Calculated results with some random noise added

{"compound": "alpha-aluminum(III) oxide", "space_group": "#167", "system": "defect pair of a nitrogen substitutional on oxygen and the hydrogen interstitial", "method": "approximate HSE06", "pair binding energy (positive = bound) for (N_{O}-H_{i})^{2+} formed from N_{O}^{+} + H_{i}^{+} [eV]": 0.21}
{"compound": "beta-Ga2O3", "space_group": "C2/m", "system": "In on Ga's site next to interstitial Ga", "method": "approximate HSE06", "pair binding energy (positive = bound) for (In_{Ga}-Ga_{i})^{3+} formed from In_{Ga}^{0} + Ga_{i}^{3+} [eV]": 0.15}